Predictions of a model fitted to DFT for possibly hypothetical materials (not simulated directly)

1. C2Re3Ti in P-6m2: ML-r²SCAN, from the Fermi surface mean intraband plasma frequency 3.72 eV
2. AuLaRh2 in Pmma: ML-r2SCAN meta-GGA ωp 3.59 eV